1. MgFeNiO4 (space group C2, #5): ML-r2SCAN (remark: without LO-TO splitting) top zone-centre optical mode 637 1/cm
2. NaCrO2 (space group R-3m): ML-r²SCAN+U (remark: without LO-TO splitting) top zone-centre optical mode 583 1/cm